These notes report only estimates from a machine-learned model of what the named methods would give, not calculations or measurements. Some random noise has been added.

With exchange and correlation described by ML-HSE06, the defect-defect binding energy for wurtzite GaN containing an interstitial Ru atom and the B interstitial as nearest neighbours (remark: all defects neutral) is about 1.95 eV.
We consider the nearest-neighbour pair of P on the N sublattice and Ba substituting for Al in AlN (P63mc), for which the ML-HSE06 pair binding energy (energy of the isolated neutral defects minus that of the neutral pair) is about -0.1 eV.
What does ML-HSE06 give for the association energy (energy released on pairing, with all species neutral) of a pair of adjacent defects in Ge (Fd-3m) comprising Ca on the Ge sublattice and Mo at an interstitial site? 2.3 eV.
If you need the bulk-to-interface transfer energy (dopant energy at the best interface site minus that in the semiconductor) for In on the Si sublattice at the interface that Si(110) forms with YGe (remark: an idealized interface), ML-r2SCAN gives -1.2 eV.
For a system consisting of CuPd(110) on rutile-type RuO2(100) with O at 1/4 monolayer coverage between them (remark: not checked against measurements), the ML-r2SCAN impurity-modified work of separation is about 1.31 J/m2.
Density functional theory with ML-r2SCAN puts the work of separation (relaxed, with the impurity staying on whichever surface gives the lower energy) for the Sr(001)/BaO-ended BaZrO3(001) (cubic perovskite structure) interface after the addition of 5.3e14 atoms/cm² of C (remark: not checked against measurements) at 0.1 J/m2.
For Ni at an interstitial site immediately neighbouring substitutional Ca on the Si site in orthorhombic Si2N2O, the binding energy (separated minus paired, all defects neutral) at the ML-HSE06 level of theory is 6.2 eV.
